Estimates, from a fitted model

ML-estimated forbidden gap [eV]:
BaNaPO4 | 7.06
sodium tetrathiotantalate | 3.08
BiMg3 | 0.20
CuC0.92O0.08SNBr0.01 | 3.65
Mg0.1Ga1.9O3 (C2/m) | 5.01
NaSe2Tl | 1.52
potassium hexabromotitanate | 1.76
Ge0.97Sn0.03S | 1.56
Be0.4GeS1.6 | 2.23
RuGe4 | 0.32
BrS2 | 2.46
Ba2SCu2Se5 | 1.05
Bi0.2Sb1.8Se2.73S0.27 | 1.07
CsEuGeS4 | 1.83
EuGdSSe4Ti | 0.69
SnS0.3Se1.7 (P-3m1) | 1.29
BH6Pr (R-3m) | 3.35
BeGeTe2 | 1.09
Br6Cs2InNa | 3.53
Lu0.8Eu0.2PO4 | 5.34
O8Ti3Tl2 | 2.60
BaGe3K2Se8 (P2_12_12_1) | 2.29
Cr0.06Fe0.94H2O2 (P-3m1) | 2.74
Ag6BrO5P | 2.08